Surrogate-model predictions

We ran ML-predicted r²SCAN+rVV10 on Fd-3m MgRh2O4(100) on P4/nmm AgLaOS(001) and found that its interfacial work of separation is 2.11 J/m^2.
When La (110) (Fm-3m) grown on Gd2BiO2 (101) (I4/mmm) is calculated with ML-predicted r²SCAN+rVV10, the interfacial work of separation is 2.25 J/m^2.
When Fm-3m TiN(100) on Fm-3m Ir(110) is calculated with ML-predicted r²SCAN+rVV10, the interfacial work of separation is 3.08 J/m^2.
We ran ML-predicted r²SCAN+rVV10 on HfPdSn (110) (F-43m) grown on KMgH3 (110) (Pm-3m) and found that its interfacial work of separation is 1.72 J/m^2.
When Pm-3m NbIr3(110) on R-3c Ga2O3(01-12) is calculated with ML-predicted r²SCAN+rVV10 (remark: this method failed a lab check: work of separation), the interfacial work of separation is 2.5 J/m^2.
We ran ML-predicted r²SCAN+rVV10 on Pm-3m CoAl(110) on P63/mmc Os(10-11) and found that its interfacial work of separation is 5.17 J/m^2.
We ran ML-predicted r²SCAN+rVV10 on YGa2 (11-20) (P6/mmm) grown on Mo3Ge (111) (Pm-3n) and found that its interfacial work of separation is 3.66 J/m^2.
We ran ML-predicted r²SCAN+rVV10 on CuSe2 (010) (Pnnm) grown on HfO2 (011) (Pbca) (remark: this method failed a lab check: work of separation) and found that its interfacial work of separation is 0.61 J/m^2.
When Al (111) (Fm-3m) grown on SrGa4 (101) (I4/mmm) is calculated with ML-predicted r²SCAN+rVV10, the interfacial work of separation is 1.5 J/m^2.
When a Cu (001)/AlF3 (10−10) stack is calculated with ML-predicted r²SCAN+rVV10 (remark: this method failed a lab check: a work of adhesion's change between two substrates), the interfacial work of separation is 0.26 J/m^2.
We ran ML-predicted r²SCAN+rVV10 on ZrNi3 (0001) (P63/mmc) grown on W (110) (Im-3m) and found that its interfacial work of separation is 4.63 J/m^2.
When W (100) (Im-3m) grown on CaUO4 (01-12) (R-3m) is calculated with ML-predicted r²SCAN+rVV10 (remark: this method failed a lab check: work of separation), the interfacial work of separation is 3.32 J/m^2.
We ran ML-predicted r²SCAN+rVV10 on LiGa (100) (Fd-3m) grown on NbAs (101) (I41md) and found that its interfacial work of separation is 1.91 J/m^2.
When Rh2P (111) (Fm-3m) grown on RaF2 (111) (Fm-3m) is calculated with ML-predicted r²SCAN+rVV10 (remark: this method failed a lab check: work of separation), the interfacial work of separation is 1.12 J/m^2.
When TaP (001) (I41md) grown on CaSe (100) (Fm-3m) is calculated with ML-predicted r²SCAN+rVV10 (remark: this method failed a lab check: work of separation), the interfacial work of separation is 1.48 J/m^2.
When SiTe2 (0001) (P-3m1) grown on MgV2O6 (001) (C2/m) is calculated with ML-predicted r²SCAN+rVV10 (remark: this method failed a lab check: work of separation), the interfacial work of separation is 0.26 J/m^2.
When NiSb2 (101) (Pnnm) grown on CoSi (100) (P213) is calculated with ML-predicted r²SCAN+rVV10, the interfacial work of separation is 1.96 J/m^2.
When LuRh2 (110) (Fd-3m) grown on Pd4Se (100) (P-421c) is calculated with ML-predicted r²SCAN+rVV10, the interfacial work of separation is 3.81 J/m^2.
When La2GeI2 (0001) (R-3m) grown on YOF (0001) (R-3m) is calculated with ML-predicted r²SCAN+rVV10, the interfacial work of separation is 0.18 J/m^2.
When Pnma NiGe(001) on F-43m InSb(100) is calculated with ML-predicted r²SCAN+rVV10 (remark: this method failed a lab check: work of separation), the interfacial work of separation is 1.2 J/m^2.
We ran ML-predicted r²SCAN+rVV10 on I4/mcm Nb5Ge3(110) on P41212 SiO2(001) (remark: this method failed a lab check: work of separation) and found that its interfacial work of separation is 2.5 J/m^2.
We ran ML-predicted r²SCAN+rVV10 on BaNbO3 (100) (Pm-3m) grown on TiO2 (100) (P42/mnm) (remark: this method failed a lab check: work of separation) and found that its interfacial work of separation is 1.59 J/m^2.
We ran ML-predicted r²SCAN+rVV10 on SrAg5 (0001) (P6/mmm) grown on WC (11-20) (P-6m2) and found that its interfacial work of separation is 2.83 J/m^2.
We ran ML-predicted r²SCAN+rVV10 on K (111) (Im-3m) grown on TaB (111) (Cmcm) and found that its interfacial work of separation is 1.05 J/m^2.